| compound | space group | system | theory | RPBE-calculated adsorption energy E$_{ads}$ for NH$_{2}$ [eV] |
|---|---|---|---|---|
| lithium iridium fluoride Li$_{5}$Ir$_{4}$F | R$\bar{3}$m | (10$\bar{1}$7) facet | ML-RPBE | -0.47 |